Estimates, from a fitted model

Columns: ML-estimated band gap [electron volts]; ML-estimated Debye temperature [K]
NaLaO2 5.24, 380
Sr0.3Ca0.3Mo0.99W0.01Pb0.4O4 3.49, 312
LiNd2SbO6 4.48, 426
Zn2ClO3 4.60, 304
Mg0.1Ga0.9Sb0.9Te0.1 0.81, 254
B2Ba0.01Li4O6Sr0.99 6.63, 530
CePb6BrO7 2.44, 183
LiCrCu3S4 1.39, 293
In0.81Ga0.19As0.6P0.4 0.98, 276
NiO0.72F0.28 3.72, 509
CrI3O9 2.32, 274
NaTa2Bi3O10 3.50, 319
In0.53Sn0.0555Ga0.3145Al0.1As 0.90, 273
HoCdAgSe3 (Cmcm) 1.78, 191
Mg4.5Ca0.5B3O9F 6.28, 675
EuPd3O4 0.39, 352
Co0.1Fe0.9SiO3 3.28, 542
Zn0.2Mg0.8Se 3.66, 259
La3BS6 2.53, 289
ZrS1.88Te0.12 1.30, 272
In0.9Al0.1Ag1.75Sb5.75Se11 0.98, 170
Na0.5GePb0.525Zn1.225S4 2.59, 243
Ag2GeTe0.8S1.2Se (Cmc2_1) 1.18, 170
Sr3Ta2ZnO9 4.47, 364